Estimated by a model fitted to DFT

4H-SiC, beryllium on the carbon site paired with tin replacing a carbon atom; ML-predicted HSE06; neutral-state association energy 1.93 eV